# Values estimated by a neural network for known or invented materials (not calculations)

Within ML-HSE06, the (10-2) surface of Gd(SeO4)(OH) (space group P21/c, No. 14) (from the bulk band edges) is found to have an ionization potential of 8.76 eV.

a BaSr3Ca2Si3(110) slab (space group Pbam, No. 55) (from the bulk band edges) was studied in ML-r2SCAN, where its ionization potential equals 2.30 eV.